| compound | symmetry | case | functional | remark | result |
|---|---|---|---|---|---|
| Hf3Nb on amorphous Al2O3 with 7 O/nm² between them | - | - | ML-r2SCAN meta-GGA | a learned potential made the glass | work per unit area to separate the interface without relaxation 2.53 J/m2 |
| Ba2NbN3 | C2/c | Nb on Ba's site | ML-HSE06 hybrid DFT | further charges may be stable | charge-state transition level (0/-) referenced to the VBM 2.86 eV |